# Approximate values from a learned model for known or invented materials

When a neutral missing Mn atom in MnOF in No. 92 (Mn-rich conditions) is calculated with ML-r2SCAN+U, the defect formation energy is 7.03 eV.

When a neutral missing O atom in Cu3SiO5 in No. 31 (O-rich conditions) is calculated with ML-r²SCAN, the defect formation energy is 3.04 eV.